Within ML-hybrid DFT (HSE06), the hydrogen interstitial (H_i) in lithium indium molybdenum oxide LiInMo3O8 (P3m1, #156) (remark: further charges may be stable) is found to have an acceptor ionization energy (-1/0) of 2.42 eV.

An oxygen monovacancy (VO) in lutetium manganese oxide Lu2MnO4 (Pbca, #61) was studied in ML-r2SCAN with HSE06 band edges (remark: further charges may be stable), where its acceptor ionization energy (-1/0) equals 3.65 eV.

Within ML-r2SCAN+rVV10 with HSE06 band edges, substitutional terbium on the hafnium site (TbHf) in Hf2TeS6 (C2/m, #12) (remark: further charges may be stable; 4f levels left out) is found to have an acceptor ionization energy (-1/0) of 0.03 eV.

Substitutional lead on the thallium site (PbTl) in thallium phosphide Tl3P11 (Cm, #8) was studied in ML-r2SCAN with HSE06 band edges (remark: further charges may be stable), where its acceptor ionization energy (-1/0) equals 0.94 eV.

Within ML-r2SCAN with HSE06 band edges, substitutional selenium on the phosphorus site (SeP) in Ga8As7P (F-43m, #216) (remark: further charges may be stable) is found to have an acceptor ionization energy (-1/0) of 1.63 eV.

Within ML-DD-RSH-CAM, substitutional nitrogen on the oxygen site (NO) in melilite-type barium magnesium disilicate (remark: further charges may be stable) is found to have an acceptor ionization energy (-1/0) of 4.22 eV.

Substitutional manganese on the aluminum site (MnAl) in lithium hexafluoroaluminate (Pna2_1, #33) was studied in ML-hybrid DFT (HSE06) (remark: further charges may be stable), where its acceptor ionization energy (-1/0) equals 5.02 eV.

Within ML-r2SCAN with HSE06 band edges, substitutional oxygen on the fluorine site (OF) in silver bismuth fluoride AgBi4F13 (I-4, #82) (remark: further charges may be stable) is found to have an acceptor ionization energy (-1/0) of 1.58 eV.

Within ML-r2SCAN with HSE06 band edges, a calcium-on-sulfur antisite (CaS) in calcium cadmium zinc sulfide CaCd2ZnS4 (Pc, #7) (remark: further charges may be stable) is found to have an acceptor ionization energy (-1/0) of 2.93 eV.

Substitutional nitrogen on the iodine site (NI) in potassium thallium iodide K3TlI4 (I4/mmm, #139) was studied in ML-DD-RSH-CAM (remark: further charges may be stable), where its acceptor ionization energy (-1/0) equals 2.05 eV.

Substitutional nitrogen on the oxygen site (NO) in tritin tetroxide (P4_2/mbc, #135) was studied in ML-r2SCAN with HSE06 band edges (remark: further charges may be stable), where its acceptor ionization energy (-1/0) equals 0.60 eV.

Within ML-hybrid DFT (HSE06), an oxygen-on-fluorine antisite (OF) in Bi3O2F5 (Pnma, #62) (remark: further charges may be stable) is found to have an acceptor ionization energy (-1/0) of 1.08 eV.

Within ML-r2SCAN with HSE06 band edges, substitutional magnesium on the gallium site (MgGa) in stannite-type CuZn2GaS4 (remark: further charges may be stable) is found to have an acceptor ionization energy (-1/0) of 0.25 eV.

Within ML-r2SCAN with HSE06 band edges, substitutional terbium on the tellurium site (TbTe) in NiTe2O5 (Pbcn, #60) (remark: further charges may be stable; 4f levels left out) is found to have an acceptor ionization energy (-1/0) of 0.79 eV.

Mg on Y's site in Y5ScN6 (C2/m) was studied in ML-r2SCAN with HSE06 band edges (remark: further charges may be stable), where its acceptor ionization energy (-1/0) equals 0.00 eV.

Within ML-hybrid DFT (HSE06), substitutional beryllium on the aluminum site (BeAl) in alumina (R-3c, #167) (remark: further charges may be stable) is found to have an acceptor ionization energy (-1/0) of 1.15 eV.

Within ML-hybrid DFT (HSE06), substitutional carbon on the nitrogen site (CN) in Si2TeN2 (Cmc2_1, #36) (remark: further charges may be stable) is found to have an acceptor ionization energy (-1/0) of 0.86 eV.

Within ML-DD-RSH-CAM, a sulfur monovacancy (VS) in Ge4Te3S (P2/c, #13) (remark: further charges may be stable) is found to have an acceptor ionization energy (-1/0) of 0.03 eV.

Zn vacancy in Zn2AlO2N (Cmc21) was studied in ML-hybrid DFT (HSE06) (remark: further charges may be stable), where its acceptor ionization energy (-1/0) equals 1.59 eV.

A magnesium-on-tellurium antisite (MgTe) in magnesium cadmium telluride Mg3CdTe4 (P-43m, #215) was studied in ML-hybrid DFT (HSE06) (remark: further charges may be stable), where its acceptor ionization energy (-1/0) equals 2.45 eV.

Ag on Ca's site in CaAgP3O9 (P-1) was studied in ML-r2SCAN+rVV10 with HSE06 band edges (remark: further charges may be stable), where its acceptor ionization energy (-1/0) equals 1.95 eV.

Within ML-hybrid DFT (HSE06), a gallium monovacancy (VGa) in silver calcium gallium selenide AgCa2GaSe4 (I-42m, #121) (remark: further charges may be stable) is found to have an acceptor ionization energy (-1/0) of 0.95 eV.

Bi on Sn's site in RbSnBi (C2221) was studied in ML-r2SCAN with HSE06 band edges (remark: further charges may be stable), where its acceptor ionization energy (-1/0) equals 0.87 eV.

Substitutional nitrogen on the selenium site (NSe) in Ge4Se9 (Pca2_1, #29) was studied in ML-hybrid DFT (HSE06) (remark: further charges may be stable), where its acceptor ionization energy (-1/0) equals 1.02 eV.

Within ML-hybrid DFT (HSE06), a nitrogen-on-actinium antisite (NAc) in cadmium actinium nitride Cd3AcN3 (P6_3/mmc, #194) (remark: further charges may be stable) is found to have an acceptor ionization energy (-1/0) of 0.88 eV.

Within ML-r2SCAN with HSE06 band edges, substitutional carbon on the arsenic site (CAs) in gallium arsenide (F-43m, #216) (remark: further charges may be stable) is found to have an acceptor ionization energy (-1/0) of 0.02 eV.

A lead monovacancy (VPb) in hafnium lead oxide Hf7PbO16 (I-4m2, #119) was studied in ML-hybrid DFT (HSE06) (remark: further charges may be stable), where its acceptor ionization energy (-1/0) equals 1.77 eV.

A sodium monovacancy (VNa) in sodium mercury oxide Na2HgO2 (I4/mmm, #139) was studied in ML-r2SCAN with HSE06 band edges (remark: further charges may be stable), where its acceptor ionization energy (-1/0) equals 0.99 eV.

Substitutional fluorine on the sulfur site (FS) in zirconium trisulfide (P2_1/m, #11) was studied in ML-r2SCAN+rVV10 with HSE06 band edges (remark: further charges may be stable), where its acceptor ionization energy (-1/0) equals 1.83 eV.

Within ML-r2SCAN with HSE06 band edges, a palladium-on-selenium antisite (PdSe) in BaPdSeO6 (P312, #149) (remark: further charges may be stable) is found to have an acceptor ionization energy (-1/0) of 1.70 eV.

Within ML-DD-RSH-CAM, substitutional aluminum on the hafnium site (AlHf) in yttrium hafnium oxide Y4Hf3O12 (P-1, #2) (remark: further charges may be stable) is found to have an acceptor ionization energy (-1/0) of 2.35 eV.

A selenium-on-zinc antisite (SeZn) in zinc scandium selenide ZnSc2Se4 (I-4, #82) was studied in ML-r2SCAN with HSE06 band edges (remark: further charges may be stable), where its acceptor ionization energy (-1/0) equals 1.51 eV.